Learned estimates of DFT results for materials that may not exist:

ML-r2SCAN+rVV10 run on Cs3Bi5Cu2S10 [Pnnm] finished: elastic modulus c33 = 65 GPa
ML-r2SCAN run on Ge2ZrRhCu2Al3 [Amm2] finished: solar absorptance α_s (opaque) = 45.4 %
ML-r2SCAN run on RuNb15N20 [Cm] finished: cohesive energy (E_coh) = 6.68 eV per atom
ML-r2SCAN shifted to the HSE06 gap run on SnTiO4 [P2_12_12] finished: Abbe no. = 23.9
ML-r2SCAN+rVV10 run on KHoS2(10-11) (R-3m) on a BaSnO3(100) (Pm-3m) substrate finished: potential step due to the interface dipole = -0.61 eV
ML-r2SCAN+rVV10 run on Ba7Se10 [P6_122] finished: effective mass of holes in the a–b plane = 5.0 m_e
ML-r2SCAN+rVV10 shifted to the HSE06 gap run on CsScP2Te2S5 [C2] finished: E_onset (direct absorption, α = 1/μm) = 2.39 eV
ML-r2SCAN run on Sc4MgCoIr2 [R-3m] finished: DOS at E_F with SOC = 0.356 per eV per atom
ML-r2SCAN+rVV10 run on Ag3(HfO3)2 [P-1] finished: K/G = 3.65
ML-r2SCAN run on SrGa4O7 [Pmn2_1] finished: total intensity of the IR-active modes = 6197 km/mol
ML-r2SCAN+SOC run on P19H14N2O4 [P-1] finished: valence-band spin-splitting constant = 0.0000 eV Å
ML-r2SCAN+U and HSE06 run on TeO(MoO4) [P2_12_12_1] finished: largest thickness-shear coupling k² = 7.7 %
ML-r2SCAN with HSE06's shift run on amorphous In31Mg26Ag25Zn18 oxide (remark: a learned potential made the glass; this method failed a lab check) finished: refractive index at 633 nm = 2.131
ML-r2SCAN+rVV10 run on amorphous Si43N31H26 at 2.096 g/cm³ (remark: a learned potential made the glass; the potential biases the coordination) finished: average coordination number = 3.5
ML-r2SCAN run on YPd [Pnma] finished: absorption cross section per particle volume (C_abs/V) for a small sphere immersed in water, 400 to 700 nm = 21.5 μm²/μm³
ML-r2SCAN run on CuCrHfSe4 [P1], at 300 K finished: LTC along the c-axis = 2.83 W m⁻¹ K⁻¹
ML-r2SCAN run on Cs3KTc2O8 [C2/m] finished: hole mass parallel to the c-axis = 14.2 m_e
ML-r2SCAN+rVV10 run on ScSi(111) (Cmcm) on a CoSn2(101) (I4/mcm) substrate finished: work function of ScSi minus that of CoSn2 = -0.31 eV
ML-r2SCAN+U run on CuMgV2O7 [Cc] finished: density = 3.64 g cm⁻³
ML-r2SCAN run on Lu6TeO12 [R-3] finished: cohesive energy per atom with spin-orbit coupling (SOC) = 6.51 eV per atom
ML-r2SCAN run on HgSrO2 [R-3m] finished: highest LO phonon frequency at Γ = 729 cm-1
ML-r2SCAN run on Ca20Cu6Sn3Bi2Ir9 [P2/m] finished: density of states at the Fermi level = 0.318 per eV per atom
ML-r2SCAN+U shifted to the HSE06 gap run on ZnFeSnCl6 [C2] finished: birefringence value (Δn) at λ = 589 nm = 0.030
ML-r2SCAN+rVV10 run on CuMnSe2 [P-4m2] finished: spin polarization of the current = 100 %